Estimates, from a fitted model

Each compound, then its ML-estimated polycrystalline bulk modulus [GPa]
Cs2IrO3: 38.0
SrV6: 93
Sn3C4 (Fd-3m): 154
Ni2Mo3C0.85N0.15: 321
Al0.05Ga0.95As (F-43m): 74
CsC7S4N7: 9.1
Sr(NbSe3)2: 42.5
Cu3P2: 109
Rb2Cr3SeO13: 20.7
SePbClO2: 41.0
Fe3Si3H20SeO22: 56
GaCoO3: 221
Hg0.8Zn0.2Se: 55
Sr1.75Ba0.25TiSiO6: 156
BaH2SO5: 41.5
RbEu(FeGe)4: 59
Sn3Co2 (I4/mmm): 112
SrGe0.84Ti0.16O3: 101
TlI3: 10.3
Ta2Pt3S8: 34.0
CaP7: 42.3
SrPt2Se3: 57
Li4Nd2Se4O17: 62
F2: 4.01
KV(GeSe3)2: 23.5
Sc0.31Zr0.5F3.69: 38.0
Cd4STe3: 46.7
NF4As4O6I: 20.6
MnSn3: 57
SrI2O7F2: 37.2
Si4MoFe3 (Pnma): 199
K2CoSe2: 22.8